Estimates for ideal, clean interfaces

cubic Ir(110)/hexagonal Cd(0001) interface | ML-predicted r²SCAN+rVV10 | work per unit area to separate the interface into two free surfaces 3.22 J/m^2
orthorhombic BaAg₂(011)/cubic TbHg(111) interface | ML-predicted r²SCAN+rVV10 | work per unit area to separate the interface into two free surfaces 1.52 J/m^2